1. orthorhombic PaFeAl2 in #63: ML-r2SCAN, quasi-harmonic to first order mean linear thermal expansion coefficient at 300 K from r2SCAN 9.4 10⁻⁶/K
2. AgTi2O5 in Cmcm, (150) surface: ML-r2SCAN+U ionization energy 6.60 eV
3. a-La-Si-O-N (cation ratio La:Si = 65:35, N/(N+O) = 0.47): ML-r2SCAN meta-GGA (remark: a learned potential made the glass) low-frequency dielectric constant 22.5
4. lanthanum in nickel at 600 K: ML-r2SCAN meta-GGA Gibbs free energy of grain boundary segregation -2.20 eV
5. a-Hf-La-Al-O-N (cation ratio Hf:La:Al = 68:22:10, N/(N+O) = 0.11): ML-r2SCAN+rVV10 (remark: a learned potential made the glass) mass density 8.26 g cm⁻³
6. GaN/InxAl1−xN (x = 0.3125) heterojunction, pseudomorphic on Al0.3125Ga0.6875N(0001): ML-HSE06 + SOC (remark: this method failed a lab check) conduction band discontinuity ΔE_c (positive if higher in the second layer) -0.25 eV
7. crystalline HfMoN2 on amorphous Al2O3 with 4.5 O/nm² between them: ML-r2SCAN meta-GGA (remark: a learned potential made the glass) unrelaxed work of adhesion 4.24 J/m²
8. rhombohedral Mn2S3 in #148, Mn–S exchange defect, charge: 0: ML-r2SCAN+rVV10 total energy change on exchanging the positions of two nearby atoms 3.98 eV
9. monoclinic Ti2SiTe2RuO15 in #12: ML-r2SCAN+rVV10 predicted energy gap 0.49 eV
10. Os(0001) on ThO2(110) (fluorite structure): ML-r2SCAN+rVV10 with HSE06 band edges Schottky barrier to the conduction band 3.29 eV
11. Mn7ZnN2 in P4/mmm: ML-DFT (PBEsol) shear modulus of elasticity 123 GPa
12. LiScF4 in Pbcn, (010) surface: ML-r2SCAN meta-GGA ionization energy 9.47 eV
13. Cs5Cr2S4Cl9 in Immm, S vacancy: ML-r2SCAN+rVV10 with HSE06 band edges (remark: further charges may be stable) (0/-) CTL above the VBM 2.27 eV
14. P42/mnm SnO2(100) on F-43m ZnS(100): ML-r2SCAN+rVV10 with HSE06 band edges valence band discontinuity ΔE_v (positive if higher in the film) -2.09 eV
15. orthorhombic La2PdSn4 in #38: ML-r2SCAN meta-GGA free-carrier plasma frequency 3.47 eV
16. monoclinic La4Mn3CuRh15 in #8: ML-DFT (PBEsol) resistivity ρ at 300 K 92 uOhm cm